A fitted model's guesses for materials that may not exist (not simulated directly).

When Au(111) in contact with Sr2TiO4(001) is calculated with ML-r2SCAN+rVV10 (remark: this method failed a lab check), the Wad (capped at 2γ_metal) is 0.81 J m⁻².
We ran ML-r2SCAN+rVV10 on Co(0001) on MoB(110) (α-MoB structure) (remark: this method failed a lab check) and found that its Wad (capped at 2γ_metal) is 4.15 J m⁻².
We ran ML-r2SCAN+rVV10 on Al3Sc(111) on Ta-ended Ta2N(0001) (ε-Fe2N structure) (remark: this method failed a lab check) and found that its Wad (capped at 2γ_metal) is 2.93 J m⁻².
When Pb(001) in contact with PtCoO2(01−12) is calculated with ML-r2SCAN+rVV10 (remark: this method failed a lab check), the Wad (capped at 2γ_metal) is 0.93 J m⁻².
When Ru(0001) in contact with NbSi2(11−21) is calculated with ML-r2SCAN+rVV10 (remark: this method failed a lab check), the Wad (capped at 2γ_metal) is 4.82 J m⁻².
We ran ML-r2SCAN+rVV10 on Pb(001) on ScN(001) (rock salt structure) (remark: this method failed a lab check) and found that its Wad (capped at 2γ_metal) is 0.70 J m⁻².
We ran ML-r2SCAN+rVV10 on La(001) in contact with Si-terminated Ti3SiC2(0001) (remark: this method failed a lab check) and found that its Wad (capped at 2γ_metal) is 1.69 J m⁻².
We ran ML-r2SCAN+rVV10 on K(110) on Ti-ended Ti2SC(0001) (211 MAX structure) (remark: this method failed a lab check) and found that its Wad (capped at 2γ_metal) is 0.264 J m⁻².
We ran ML-r2SCAN+rVV10 on Cr(110) in contact with α-silicon nitride-type Si3N4(10−10) (remark: this method failed a lab check) and found that its Wad (capped at 2γ_metal) is 3.26 J m⁻².
When Ag(111) in contact with CoSi2(111) is calculated with ML-r2SCAN+rVV10 (remark: this method failed a lab check), the Wad (capped at 2γ_metal) is 2.38 J m⁻².
When Mg(0001) on CaWO4(112) (scheelite structure) is calculated with ML-r2SCAN+rVV10 (remark: this method failed a lab check), the Wad (capped at 2γ_metal) is 0.65 J m⁻².
We ran ML-r2SCAN+rVV10 on Ag(111) in contact with MgF2(110) (remark: this method failed a lab check) and found that its Wad (capped at 2γ_metal) is 0.475 J m⁻².
When Be(0001) in contact with MoC(10−11) is calculated with ML-r2SCAN+rVV10 (remark: this method failed a lab check), the Wad (capped at 2γ_metal) is 3.23 J m⁻².
When Rh(001) in contact with polar orthorhombic hafnia-type ZrO2(110) is calculated with ML-r2SCAN+rVV10 (remark: this method failed a lab check), the Wad (capped at 2γ_metal) is 1.95 J m⁻².
We ran ML-r2SCAN+rVV10 on TiAl(101) in contact with LiF(001) (remark: this method failed a lab check) and found that its Wad (capped at 2γ_metal) is 0.382 J m⁻².
We ran ML-r2SCAN+rVV10 on Ta(110) on OsB2(210) (ruthenium diboride structure) (remark: this method failed a lab check) and found that its Wad (capped at 2γ_metal) is 4.79 J m⁻².